{"formula": "BaSnRuO5", "sg": "P-6m2", "xc": "ML-DFT-r2SCAN", "hole mass [m_e]": 3.20}
{"formula": "Fe(110)/TiSi2(111) (C49 type)", "xc": "ML-r2SCAN+rVV10", "remark": "this method failed a lab check", "work of separation [J/m²]": 3.77}
{"formula": "In0.4375Ga0.5625As0.5Sb0.5/Al0.5625Ga0.4375As0.3125Sb0.6875 on GaSb(001)", "xc": "ML-HSE06 + spin-orbit coupling", "remark": "this method failed a lab check", "hole barrier from the first layer into the second [eV]": 0.09}
{"formula": "kesterite AgCuZnSnSe4", "case": "Y-for-Ag substitution", "xc": "ML-r2SCAN+rVV10 with HSE06 band edges", "remark": "further charges may be stable", "transition level above valence band (+1/0) [eV]": 0.66}
{"formula": "amorphous In52Al27Zr12Zn9 oxide", "xc": "ML-r2SCAN+rVV10", "remark": "a learned potential made the glass", "density [g/cm³]": 5.70}
{"formula": "C2/c Lu2SiO5(20-1) on F-43m AlAs(100)", "xc": "ML-r2SCAN+rVV10 with HSE06 band edges", "valence offset (film less substrate) [eV]": -3.53}
{"formula": "Mo3Tc on amorphous Al2O3", "xc": "ML-DFT-r2SCAN", "remark": "a learned potential made the glass; this method failed a lab check", "effective work function [eV]": 4.01}
{"formula": "single-layer PdSe2/IrO2(110)", "xc": "ML-r2SCAN+rVV10 with HSE06 band edges", "remark": "this method failed a lab check", "electron barrier [eV]": 1.27}
{"formula": "Y5As4Te", "sg": "I4/mmm", "xc": "ML-r2SCAN+rVV10", "energy of formation [eV per atom]": -1.81}
{"formula": "HgSr4O5 (mercury strontium oxide)", "sg": "C2/m", "xc": "ML-DFT-HSE06", "predicted band gap [eV]": 2.92}
{"formula": "Sr3Ga4O9 (strontium gallium oxide)", "sg": "P-1", "case": "interstitial Ag", "xc": "an ML model of the study of a defect (r2SCAN, against HSE06's band edges)", "remark": "further charges may be stable", "defect's formation energy in mid-gap, under the growth that favours it [eV]": 1.17}
{"formula": "amorphous Sr35Ta35Si30 oxide", "xc": "ML-DFT-r2SCAN", "remark": "a learned potential made the glass", "formation energy [eV/atom]": -3.11}
{"formula": "HgNi3O4 (mercury nickel oxide)", "sg": "P-3m1", "case": "(11-20) facet", "xc": "ML-DFT-r2SCAN", "ionization potential [eV]": 4.93}
{"formula": "RbCu2VTe4 (rubidium copper vanadium telluride)", "sg": "Ama2", "xc": "ML-DFT-HSE06", "energy of formation [eV per atom]": -0.59}
{"formula": "single-layer WSe2/MoSi2(110)", "xc": "ML-r2SCAN+rVV10", "unrelaxed work of separation [J/m²]": 0.63}
{"formula": "Pd8RhPtCa2", "sg": "P2/m", "xc": "ML-DFT-r2SCAN", "energy of formation [eV per atom]": -0.36}